Surrogate-model predictions

Nb4O5(201) with a CoSi2(111) overlayer was studied in estimated r²SCAN+rVV10, where its W_sep equals 1.98 J m⁻².

KTaO3(110) with a BaHfN2(001) overlayer was studied in estimated r²SCAN+rVV10, where its W_sep equals 0.79 J m⁻².

Within estimated r²SCAN+rVV10, Hf2S(10-12) with a TiTe2(0001) overlayer is found to have a W_sep of 1.95 J m⁻².

Within estimated r²SCAN+rVV10, Cmcm CaAg(001) on Fd-3m Fe3O4(111) is found to have a W_sep of 2.09 J m⁻².

Within estimated r²SCAN+rVV10, Ti5Si4(100) with a Mo2C(101) overlayer is found to have a W_sep of 4.53 J m⁻².

Within estimated r²SCAN+rVV10, BaNb7O9(001) with a NbAu2(11-20) overlayer is found to have a W_sep of 1.76 J m⁻².

bcc W(111) with a PtCoO2(0001) overlayer was studied in estimated r²SCAN+rVV10, where its W_sep equals 6.55 J m⁻².

TiAl3(112) with a LaRu2(110) overlayer was studied in estimated r²SCAN+rVV10, where its W_sep equals 3.56 J m⁻².

MnGa(001) with a CaAg(111) overlayer was studied in estimated r²SCAN+rVV10, where its W_sep equals 2.12 J m⁻².

Ti3InN(111) with a HfTe2(0001) overlayer was studied in estimated r²SCAN+rVV10, where its W_sep equals 1.13 J m⁻².

Within estimated r²SCAN+rVV10, PdCu3(110) with a Zr3Si(100) overlayer is found to have a W_sep of 4.05 J m⁻².

Within estimated r²SCAN+rVV10, P63/mmc Tc(10-10) on Cmcm Pd3Te2(010) is found to have a W_sep of 3.14 J m⁻².

Within estimated r²SCAN+rVV10, Hf2Ge(101) with a Rh(100) overlayer is found to have a W_sep of 5.27 J m⁻².

La(111) on Ta-ended TaB2(0001) (aluminium diboride structure) was studied in estimated r²SCAN+rVV10 (remark: this method has passed no lab check, and failed one on pairs that react), where its W_sep equals 3.13 J m⁻².

P4/nmm LaOCl(001) on C2/m SrBi2O4(100) was studied in estimated r²SCAN+rVV10, where its W_sep equals 0.23 J m⁻².

Y6WO12(01-12) with a RbAlF4(100) overlayer was studied in estimated r²SCAN+rVV10, where its W_sep equals 1.25 J m⁻².